1. Cu2PdO3 [Cccm]: ML-r²SCANh static relative permittivity 9.7
2. SrCa₂Si₂Ge₃Pt₄ [I4mm]: ML-r²SCAN, quasi-harmonic to first order r2SCAN-calculated average linear thermal expansivity at T = 300 K 12.5 10⁻⁶/K
3. amorphous Sb46Si13S41: ML-r2SCAN (remark: a learned potential made the glass) static dielectric constant 19.1
4. Ba₆SrZrB₆O₁₈ [R-3], Nb(Zr): ML-DD-RSH-CAM (remark: further charges may be stable) (0/-) acceptor level above the valence band 5.18 eV
5. HgZnScLiS₄ [Pna2₁], T = 300 K: ML-r2SCAN isotopically pure lattice thermal conductivity 1.57 W m⁻¹ K⁻¹
6. Be₂NaSbSe₄ [I-42m]: ML-r²SCAN+rVV10 effective mass (holes) 0.60 m0
7. monolayer HfS2 on Ti2CCl2: ML-r²SCAN+rVV10 ideal work of separation (unrelaxed) 0.24 J/m²
8. Ba₂IrSiGa₄ [Amm2], (010) face: ML-r2SCAN surface energy σ 0.81 J/m²